Machine-learned estimates follow: all values approximate what the named method would give, and none is a calculation or measurement. Some random noise has been added.

Applied to a nearest-neighbor Br_Si–Te_Si pair in silicon, estimated hybrid DFT (HSE06) gives the binding energy (positive if they attract) (between neutral defects) as 2.0 eV.
The binding energy (positive if they attract) (between neutral defects) that estimated hybrid DFT (HSE06) assigns to a nearest-neighbor Nb_Si–Ru_Si pair in zinc-blende SiGe (an ordered alloy) is 1.2 eV.
The predicted neutral-interstitial binding energy for interstitial Zr bound to the vacancy-centred N4V cluster in diamond-cubic germanium (Fd3̄m), using estimated hybrid DFT (HSE06), is 3.1 eV.
Method: estimated hybrid DFT (HSE06); property: complex binding energy (neutral pair from neutral constituents, positive = bound); structure: an Al atom occupying a Ge lattice site adjacent to a Br atom occupying a Si lattice site (Al_Ge–Br_Si) in zincblende Si0.5Ge0.5 (chemically ordered alloy); value: about 2.2 eV.
In estimated hybrid DFT (HSE06), the neutral-interstitial binding energy associated with interstitial Hf trapped by a monovacancy with four Ge substituted in its first shell in diamond cubic Si is 3.3 eV.
Checked the estimated hybrid DFT (HSE06) binding energy (positive if they attract) (between neutral defects) for cobalt on the germanium site neighboring oxygen on the silicon site (Co_Ge–O_Si) in zinc-blende Si₀.₅Ge₀.₅ (ordered alloy) and got 1.8 eV.
For reference, the estimated hybrid DFT (HSE06) interstitial trapping energy for the defect in elemental silicon-I made by adding an extra Co atom between lattice sites to the GaV cluster (remark: all defects neutral) is about 3.4 eV.
Question: For an interstitial B atom attached to a cluster of three B substituted next to a vacancy in germanium (remark: all defects neutral), what is the stepwise interstitial binding energy in estimated hybrid DFT (HSE06)? Answer: about 4.5 eV.
Within estimated hybrid DFT (HSE06), the complex binding energy for neutral pair from neutral constituents (energy released on pairing) for Ru on Si's site next to interstitial Pt in diamond cubic Si (Fd-3m) comes to 1.14 eV.
In the case of an extra Co atom between lattice sites trapped by the Bi2V complex in Ge, the interstitial binding energy (relative to the existing neutral cluster and a distant neutral interstitial, positive if bound) from estimated hybrid DFT (HSE06) is 2.14 eV.
